ML estimates for real and hypothetical materials (not calculations).

ML-r2SCAN+rVV10 predicts that a-(HfO$_{2}$)$_{0.631}$(La$_{2}$O$_{3}$)$_{0.19}$(SiO$_{2}$)$_{0.119}$(BaO)$_{0.06}$ (remark: a learned potential made the glass) has a density of 7.40 g/cm³.
ML-r2SCAN on a learned potential's paths predicts that Si migration by the interstitial mechanism in Co3ZnSi8 (Pm-3m) (path: the easiest) has a migration barrier of 1.52 eV.
ML-HSE06 predicts that Ga$_{2}$SiN$_{3}$ (Cm) has a predicted band gap of 3.40 eV.
ML-r2SCAN predicts that Li2In2AlGe2As (Imm2) has a bulk modulus of 55 GPa.
ML-r2SCAN+rVV10 predicts that a neutral missing Be atom (v$_{\mathrm{Be}}$) in K$_{2}$Be$_{5}$As$_{4}$ (Cm) (Be-rich limit) has a formation energy of 1.09 eV.
ML-PBEsol gives La$_{3}$Si$_{3}$Bi$_{2}$As (Cmcm) a formation energy of -0.77 eV per atom.
ML-r2SCAN+rVV10 predicts that monolayer WSe2 on TiSe2 has a unrelaxed work of separation of 0.29 J/m².
ML-r2SCAN+rVV10 gives Ca$_{10}$Al$_{4}$Si$_{3}$O$_{10}$ (P2/m) a predicted band gap of 0.35 eV.
ML-r2SCAN predicts that TlWAsO$_{6}$ (Ima2) has a hole mass of 3.3 m_e.
ML-r2SCAN+rVV10 predicts that Y$_{3}$AlN (Pm-3m) has a shear modulus of 74 GPa.
ML-r2SCAN+rVV10 predicts that a (001)-oriented surface of LaOF (P4/nmm) has an ionization potential of 6.42 eV.
ML-r2SCAN gives trigonal CsTa(PO₄)₂ (P3̄m1) a static dielectric constant of 9.6.
ML-r2SCAN gives LiGe2As3 (Cmc21) a predicted band gap of 0.84 eV.
ML-r2SCAN predicts that InP(110) with a ZrNi$_{2}$Ga overlayer has an interface energy of 0.05 J/m².
ML-r2SCAN+rVV10 predicts that a-Sb$_{39}$Se$_{61}$ (remark: a learned potential made the glass) has a Young's modulus of 19.3 GPa.
ML-r2SCAN with HSE06 band edges predicts that O vacancy in SrCa3Y2Ge2O11 (Pmc21) (in the growth that favours it most) (remark: further charges may be stable) has a formation energy with Fermi level in mid gap of 1.11 eV.
ML-r2SCAN predicts that a Re$_{3}$Sc electrode on a-ZrO$_{2}$, with 2 interfacial O atoms per nm² (remark: a learned potential made the glass) has a unrelaxed work of separation of 4.14 J/m².
ML-r2SCAN+rVV10 gives rhombohedral BaTiO$_{3}$(11-20)/Y$_{2}$SbS$_{2}$(103) [I4/mmm] (remark: this method failed a lab check) a work of separation of 1.28 J/m².
ML-r2SCAN gives Er$_{2}$NiH$_{6}$ (I4/mmm) a resistivity at 300 K of 15.7 μΩ cm.
ML-r2SCAN+rVV10 gives MgTl$_{2}$V$_{2}$SnTe$_{12}$ (P1) a shear modulus of 10.6 GPa.
ML-r2SCAN+rVV10 gives orthorhombic PbZrO$_{3}$(011)/fcc Cu(100) (remark: this method failed a lab check) a work of separation of 1.30 J/m².
ML-r2SCAN gives a (110)-oriented surface of La$_{6}$AgAu (I4/mmm) an adsorption energy of CO by r2SCAN of -2.82 eV.
ML-HSE06 predicts that K5La4Ge4O16F (I-4) has an electronic permittivity of 3.12.
ML-r2SCAN gives a (311)-oriented surface of Ti$_{8}$O (Fmmm) a work function of 3.90 eV.